Values estimated by a neural network.

| compound | space group | system | method | remark | result |
|---|---|---|---|---|---|
| NaSbO$_3$/BaGe$_{0.5}$Ti$_{0.5}$O$_3$ heterojunction, pseudomorphic on NdGaO$_3$(001) | - | - | an ML model of a dielectric-dependent hybrid with spin–orbit coupling | this method failed a lab check | electron barrier from the first layer into the second 1.90 eV |
| LiTmTe$_2$O$_8$ | P2/c, #13 | - | ML-r²SCAN | - | electronic permittivity by r2SCAN 3.72 |
| YSc2Al3 | P4/mmm | - | ML-r²SCAN | - | plasma frequency 3.37 eV |
| amorphous Si61P23Mg9Pb7 oxide | - | - | ML-r2SCAN with HSE06's shift | a learned potential made the glass; this method failed a lab check | predicted Tauc gap 5.99 eV |
| YAs contact on Cd$_2$SeTe(110) | - | - | ML-r²SCAN | - | interface energy -0.11 J/m² |
| amorphous HfO$_2$ with a Mo$_3$Co overlayer | - | - | ML-r²SCAN | a learned potential made the glass; this method failed a lab check | effective work function 3.92 eV |
| LaCrSTe$_2$ | C2/m, #12 | - | ML-r²SCAN | without LO-TO splitting | highest zone-center phonon frequency 311 cm-1 |
| NaAl3Cr8Ag2Se18 | P1 | - | ML-r²SCAN | without LO-TO splitting | highest zone-center phonon frequency 354 cm-1 |
| YRu$_2$Be$_3$ | P6/mmm, #191 | - | ML-GGA-PBEsol | - | bulk modulus 147 GPa |
| Hf2ZnGe5IrRh6 | P4/mmm | (201) surface | ML-r²SCAN | - | surface energy 1.42 J/m2 |
| leiteite (zinc metaarsenite) | - | Dy$_{Zn}$ | ML-HSE | further charges may be stable; 4f levels left out | transition level above valence band (0/-1) 3.81 eV |
| Y$_2$Pd$_4$Ga$_3$ | Cmce, #64 | (010)-oriented surface | ML-r²SCAN | - | adsorption energy of NH3 by r2SCAN -1.06 eV |
| C$_6$H$_{10}$HgO$_2$ | P2$_1$/c, #14 | - | ML-r2SCAN+rVV10 | - | formation energy -0.26 eV/atom |
| aluminum fluoride oxide (AlOF) | Pmn2$_1$, #31 | (010)-oriented surface | ML-r²SCAN | - | ionization energy 8.26 eV |
| Ta–Sb–Se glass (21 at.% Ta, 16 at.% Sb and 63 at.% Se) | - | - | ML-r2SCAN with HSE06's shift | a learned potential made the glass; this method failed a lab check | predicted Tauc gap 1.62 eV |
| Zr$_5$ZnIn$_3$ | P6$_3$/mcm, #193 | - | ML-r²SCAN | - | bulk modulus 104 GPa |